Nb4W3Mo2 (P-3m1), neutral W vacancy, W-rich / ML-DFT (r2SCAN) / E_form 3.52 eV